Ta₃Nb on a SiO₂ substrate
functional: ML-DFT (r2SCAN)
remark: a learned potential made the glass
unrelaxed work of separation: 2.57 J/m²

crystalline AlTc on an Al₂O₃ substrate
functional: ML-DFT (r2SCAN)
remark: a learned potential made the glass
unrelaxed work of separation: 2.06 J/m²

AuSi on an Al₂O₃ substrate
functional: ML-DFT (r2SCAN)
remark: a learned potential made the glass
unrelaxed work of separation: 1.32 J/m²

Sn₃Ir on a HfO₂ substrate
functional: ML-DFT (r2SCAN)
remark: a learned potential made the glass
unrelaxed work of separation: 0.41 J/m²

crystalline WZrN2 on amorphous Al2O3
functional: ML-DFT (r2SCAN)
remark: a learned potential made the glass
unrelaxed work of separation: 1.33 J/m²

CoMo on a ZrO₂ substrate, with 2 interfacial O atoms per nm²
functional: ML-DFT (r2SCAN)
remark: a learned potential made the glass
unrelaxed work of separation: 2.95 J/m²

largely disordered CrHf on amorphous ZrO2
functional: ML-DFT (r2SCAN)
remark: a learned potential made the glass
unrelaxed work of separation: 4.62 J/m²

crystalline Ir₃W on a ZrO₂ substrate
functional: ML-DFT (r2SCAN)
remark: a learned potential made the glass
unrelaxed work of separation: 2.48 J/m²

crystalline CdRh on a HfO₂ substrate, with 4.5 interfacial O atoms per nm²
functional: ML-DFT (r2SCAN)
remark: a learned potential made the glass
unrelaxed work of separation: 2.57 J/m²

RhOs on a ZrO₂ substrate
functional: ML-DFT (r2SCAN)
remark: a learned potential made the glass
unrelaxed work of separation: 1.99 J/m²

NbHf on a ZrO₂ substrate
functional: ML-DFT (r2SCAN)
remark: a learned potential made the glass
unrelaxed work of separation: 4.08 J/m²

Pb₃Ba on a ZrO₂ substrate, with 4.5 interfacial O atoms per nm²
functional: ML-DFT (r2SCAN)
remark: a learned potential made the glass
unrelaxed work of separation: 2.70 J/m²

Y₃Al on a ZrO₂ substrate
functional: ML-DFT (r2SCAN)
remark: a learned potential made the glass
unrelaxed work of separation: 4.41 J/m²

Hf3Cr on amorphous ZrO2
functional: ML-DFT (r2SCAN)
remark: a learned potential made the glass
unrelaxed work of separation: 4.35 J/m²

Ru₃Au on a HfO₂ substrate
functional: ML-DFT (r2SCAN)
remark: a learned potential made the glass
unrelaxed work of separation: 1.16 J/m²

Al₃Nb on an Al₂O₃ substrate, with 7 interfacial O atoms per nm²
functional: ML-DFT (r2SCAN)
remark: a learned potential made the glass
unrelaxed work of separation: 2.20 J/m²